At the ML-r²SCAN+rVV10 level, the tetragonal PdSe(001)/hexagonal MnTe(10-12) interface (remark: this method failed a lab check) shows a work of separation of 1.06 J/m2. At the ML-r²SCAN+rVV10 level, the tetragonal AlInAs2(100) [zincblende (110)]/rhombohedral YOF(0001) interface, coincidence cell 3 (remark: this method failed a lab check) shows a work of separation of 0.64 J/m2. According to ML-r²SCAN+rVV10, the α-Ge3N4(10-10)/orthorhombic ScAlN2(010) [wurtzite (10-10)] interface (remark: this method failed a lab check) has a work of separation of 2.70 J/m2. According to ML-r²SCAN+rVV10, the FeB-type TiB(101)/orthorhombic SrCaSn(100) interface (remark: this method failed a lab check) has a work of separation of 1.76 J/m2. At the ML-r²SCAN+rVV10 level, the orthorhombic FeAl3Si2(001)/tetragonal SnO2(110) interface (remark: this method failed a lab check) shows a work of separation of 2.67 J/m2. According to ML-r²SCAN+rVV10, the orthorhombic SrCaSi(100)/rhombohedral LaAlO3(0001) interface (remark: this method failed a lab check) has a work of separation of 1.23 J/m2. At the ML-r²SCAN+rVV10 level, P-3m1 MgCl2(0001) on P-3m1 AgScSe2(10-10) (remark: this method failed a lab check) shows a work of separation of 0.16 J/m2. According to ML-r²SCAN+rVV10, the cubic LaRh2(111)/hexagonal Si3N4(10-10) interface (remark: this method failed a lab check) has a work of separation of 3.18 J/m2. At the ML-r²SCAN+rVV10 level, the cubic ScAl3(110)/layered perovskite Ca3Ti2O7(100) interface (remark: this method failed a lab check) shows a work of separation of 1.59 J/m2. At the ML-r²SCAN+rVV10 level, P-62m CaAgP(10-10) on Cmmm PZr8O7(010) (remark: this method failed a lab check) shows a work of separation of 1.90 J/m2. According to ML-r²SCAN+rVV10, R-3m Y2C(0001) on Pnma YCrO3(001) (remark: this method failed a lab check) has a work of separation of 2.80 J/m2. According to ML-r²SCAN+rVV10, P63/mmc GaS(0001) on Fd-3m CoCr2O4(111) (remark: this method failed a lab check) has a work of separation of 0.41 J/m2. According to ML-r²SCAN+rVV10, the trirutile-type Bi2MgO6(101)/orthorhombic MoO3(100) interface (remark: this method failed a lab check) has a work of separation of 0.44 J/m2. According to ML-r²SCAN+rVV10, the MgCu2-type YPt2(111)/rhombohedral Al2O3(0001) interface, coincidence cell 3 (remark: this method failed a lab check) has a work of separation of 2.53 J/m2. According to ML-r²SCAN+rVV10, the monoclinic Ga2O3(100)/rhombohedral MoB2(10-14) interface (remark: this method failed a lab check) has a work of separation of 1.34 J/m2. At the ML-r²SCAN+rVV10 level, the chalcopyrite MgGeP2(001)/orthorhombic Rb2P3(111) interface (remark: this method failed a lab check) shows a work of separation of 0.70 J/m2.